Surrogate-model predictions

| Formula | Functional | Remark | Result |
|---|---|---|---|
| Au (001)/HfO<sub>2</sub> (210) (polar orthorhombic hafnia type) interface | ML-predicted r2SCAN+rVV10 | this method failed a lab check: a work of adhesion's change between two substrates | separation work 1 J/m^2 |
| TiRu (110) [Pm-3m] with a Re (10-10) [P6<sub>3</sub>/mmc] overlayer | ML-predicted r2SCAN+rVV10 | - | ideal work of separation (W<sub>sep</sub>) 5 J/m^2 |
| Pnnm RuP2(101) on F-43m ZnTe(100) | ML-predicted r2SCAN+rVV10 | - | ideal work of separation (W<sub>sep</sub>) 1.3 J/m^2 |
| NiBr<sub>2</sub> (0001) [R-3m] with a SrCaGe (001) [Pnma] overlayer | ML-predicted r2SCAN+rVV10 | - | ideal work of separation (W<sub>sep</sub>) 0.5 J/m^2 |